Estimates for ideal, clean interfaces

When ZnSe(110) deposited on V2Se9(110) is calculated with surrogate r²SCAN+rVV10, the interface separation energy is 0.3 J/m2.
We ran surrogate r²SCAN+rVV10 on HfC(100) deposited on AlB2-type YSi2(10-11) and found that its interface separation energy is 1.59 J/m2.
We ran surrogate r²SCAN+rVV10 on Fm-3m Al(110) on R-3m Ba3V2O8(01-12) (remark: this method failed a lab check: work of separation) and found that its interface separation energy is 0.91 J/m2.
When PdTe(0001) deposited on hexagonal La(0001) is calculated with surrogate r²SCAN+rVV10, the interface separation energy is 3.07 J/m2.
We ran surrogate r²SCAN+rVV10 on SiTe2(0001) deposited on CuSe2(101) and found that its interface separation energy is 0.29 J/m2.
We ran surrogate r²SCAN+rVV10 on Rh(111) deposited on Pb(110) and found that its interface separation energy is 2.69 J/m2.
When AlTi4N3(0001) deposited on Bi2O2Te(103) is calculated with surrogate r²SCAN+rVV10 (remark: this method failed a lab check: work of separation), the interface separation energy is 3.59 J/m2.
We ran surrogate r²SCAN+rVV10 on Nb21S8(100) deposited on TmIn3(100) and found that its interface separation energy is 2.37 J/m2.